Learned estimates of DFT results for real and hypothetical materials:

ML-DD-RSH-CAM run on Na8CdCoGeS8 [Pmn21], indium on the cadmium site (In_Cd) (remark: further charges may be stable) finished: charge-state transition level (1+/0) referenced to the VBM = 2.98 eV
ML-r2SCAN with HSE06 band edges run on K4MgBi2 intermetallic [R-3m], bismuth vacancy (V_Bi) (remark: further charges may be stable) finished: charge-state transition level (1+/0) referenced to the VBM = 0.90 eV
ML-r2SCAN with HSE06 band edges run on Co2Ge3S3 [R-3], Cl on S's site (remark: further charges may be stable) finished: charge-state transition level (1+/0) referenced to the VBM = 1.08 eV
ML-DFT-HSE06 run on Au(HF2)F4 [C2], interstitial hydrogen (H_i) (remark: further charges may be stable) finished: charge-state transition level (1+/0) referenced to the VBM = 1.84 eV
ML-DFT-HSE06 run on Ba2Bi2O7 [Imma], interstitial H (remark: further charges may be stable) finished: charge-state transition level (1+/0) referenced to the VBM = 1.42 eV
ML-r2SCAN with HSE06 band edges run on Gd6WO12 (gadolinium tungsten oxide) [R-3], interstitial tungsten (W_i) (remark: further charges may be stable) finished: charge-state transition level (1+/0) referenced to the VBM = 3.89 eV
ML-r2SCAN+rVV10 with HSE06 band edges run on ordered InAs0.5P0.5 [R3m], selenium on the phosphorus site (Se_P) (remark: further charges may be stable) finished: charge-state transition level (1+/0) referenced to the VBM = 0.85 eV
ML-DD-RSH-CAM run on CaRa3O4 [P-43m], Li on Ca's site (remark: further charges may be stable) finished: charge-state transition level (1+/0) referenced to the VBM = 1.33 eV
ML-DFT-HSE06 run on LuVO4 (lutetium vanadium oxide) [I41/amd], magnesium on the lutetium site (Mg_Lu) (remark: further charges may be stable) finished: charge-state transition level (1+/0) referenced to the VBM = 0.30 eV
ML-DFT-HSE06 run on Cu3NbTe4 (copper niobium telluride) [P-43m], iodine on the tellurium site (I_Te) (remark: further charges may be stable) finished: charge-state transition level (1+/0) referenced to the VBM = 1.06 eV
ML-DFT-HSE06 run on HfSnO4 (hafnium tin oxide) [Cmmm], fluorine on the oxygen site (F_O) (remark: further charges may be stable) finished: charge-state transition level (1+/0) referenced to the VBM = 4.03 eV
ML-DFT-HSE06 run on Tm2Mo4O15 (thulium molybdenum oxide) [P21/c], hydrogen at an interstitial site (H_i) (remark: further charges may be stable; 4f levels left out) finished: charge-state transition level (1+/0) referenced to the VBM = 3.59 eV
ML-DFT-HSE06 run on BaZnF4 (barium zinc fluoride) [Cmc21], sulfur on the fluorine site (S_F) (remark: further charges may be stable) finished: charge-state transition level (1+/0) referenced to the VBM = 2.28 eV
ML-DFT-HSE06 run on SrVO2(SeO3)F [Pbca], Mo on V's site (remark: further charges may be stable) finished: charge-state transition level (1+/0) referenced to the VBM = 2.91 eV
ML-DFT-HSE06 run on Zn2SnSiP4 [I-4], bismuth on the silicon site (Bi_Si) (remark: further charges may be stable) finished: charge-state transition level (1+/0) referenced to the VBM = 1.11 eV
ML-r2SCAN+rVV10 with HSE06 band edges run on NiAl2S4 (nickel aluminum sulfide) [P4122], aluminum antisite on the nickel site (Al_Ni) (remark: further charges may be stable) finished: charge-state transition level (1+/0) referenced to the VBM = 2.29 eV